Q: What does an ML model of a dielectric-dependent hybrid with spin–orbit coupling give for BaHf0.25Ti0.75O3/KTaS3 on KNbO3(001) (remark: this method failed a lab check)?
A: The conduction band offset of the second layer with respect to the first layer is -0.44 eV.

Task: estimate the ML model of a dielectric-dependent hybrid with spin–orbit coupling result for the Sr0.5Ca0.5Hf0.5Sn0.5O3/Ba0.5Ca0.5Hf0.75Ge0.25O3 heterojunction, coherently strained to (001)-oriented Ba0.5Sr0.5HfO3 (remark: this method failed a lab check).
Answer: conduction band offset of the second layer with respect to the first layer -0.20 eV